In(101) deposited on LiF(110) (rock salt structure) | ML-r2SCAN+rVV10 with HSE06 band edges | n-type barrier height 5.70 eV
In0.9375Al0.0625As0.875Sb0.125/MgSe heterojunction, strained to InP (001) | ML-HSE06+SOC (remark: this method failed a lab check) | conduction band offset Ec(MgSe) − Ec(In0.9375Al0.0625As0.875Sb0.125) 1.09 eV
cubic ZnSe(110) deposited on tetragonal Cu2WS4(001) | ML-r2SCAN+rVV10 (remark: this method failed a lab check) | work of separation 0.25 J/m2
rhombohedral HgIn2Se2 in R-3m, In vacancy defect, Δμ at the growth limit of lowest defect ΔHf | ML-r2SCAN with HSE06 band edges (remark: further charges may be stable) | defect formation energy at mid-gap 1.49 eV
monoclinic dipotassium carbonate in C2/c, Cl replacing O | ML-r2SCAN with HSE06 band edges (remark: further charges may be stable) | (1+/0) charge transition level above the VBM 2.82 eV
Y5Ge4 in Cmce | ML-r2SCAN | B0 74 GPa
monoclinic MnH2CPO6 in C2/m | ML-r2SCAN+U | average electron effective mass 17.2 m_0
BAs(001) with a PtSn overlayer | ML-r2SCAN with HSE06 band edges (remark: this method failed a lab check) | n-type barrier height 1.39 eV
AuIn2(111)/1L ZrSe2 contact | ML-r2SCAN+rVV10 | unrelaxed W_sep 0.57 J/m2
NiSc7 in Imm2 | ML-r2SCAN | Drude plasma frequency 1.72 eV
triclinic In2Ge3AsS9 in P-1 | ML-r2SCAN and r2SCAN+rVV10 | ε∞ 6.42
PbZrS3 in Pnma, (013) surface | ML-r2SCAN | ionization potential 5.76 eV